Estimated by a model fitted to DFT

ML-DFT-HSE06 gives the magnesium–oxygen complex (Mg_W–O_Se) in 2H-WSe₂ (remark: shallow levels aren't counted) a transition level above valence band (0/-1) of 0.41 eV.